Estimates, from a fitted model

Columns: ML-estimated indentation hardness [gigapascals]; ML-estimated formation energy [eV/atom]
TiGeOs3: 11 -0.29
CaEr$_{6}$Al$_{7}$Ge$_{4}$Pd$_{2}$: 6.0 -0.8
Ge$_{2}$Mo$_{5}$Bi: 7.7 -0.06
manganese zinc indium nitride MnZn$_{2}$InN$_{3}$: 7.5 -0.32
Pt$_{5}$SiB$_{2}$: 7.8 -0.39
tantalum tungsten boride Ta$_{0.1}$W$_{0.9}$B: 32 -0.42
dysprosium lutetium oxide Dy$_{3}$LuO$_{6}$: 9 -3.9
magnesium tungsten carbide Mg$_{0.8}$W$_{0.2}$C (Fm-3m): 9 0.07